## MnZnIr2 (331) surface [Fm-3m]
ML-RPBE results
adsorption energy of CO by RPBE: -2.08 eV

## YF3 [Pnma]
ML-DFT-r2SCAN results
shear modulus: 56 GPa